ML estimates for real and hypothetical materials:

Calculations on thorium disulfide in P$\bar{3}$m1 with ML-r²SCAN+rVV10 yield a predicted energy gap of 2.9 eV.
With ML-r²SCAN+rVV10, we obtain for RbSSiTe$_2$Tl in C2/m a predicted energy gap of 1.7 eV.
Calculations on OSe$_2$Ti$_2$ in P$\bar{1}$ with ML-r²SCAN+rVV10 yield a predicted energy gap of 0.0 eV.
With ML-r²SCAN, we obtain for Co$_4$Si$_3$Zn in R3 a predicted energy gap of 0.0 eV.
With ML-r²SCAN, we obtain for AlAu$_3$ in Immm a predicted energy gap of 0.0 eV.
With ML-r²SCAN, we obtain for CoLaNP in P4/nmm a predicted energy gap of 0.0 eV.
With ML-r²SCAN, we obtain for LuO$_3$Rh in R3c a predicted energy gap of 1.4 eV.
With ML-r²SCAN, we obtain for Hf$_3$InN$_5$ in P2$_1$ a predicted energy gap of 1.5 eV.